Approximate values from a learned model for real and hypothetical materials (not calculations):

ML-r2SCAN meta-GGA run on Rh in Pm-3n, dilute Ba solute finished: solution enthalpy referenced to the pure solute element = 4.14 eV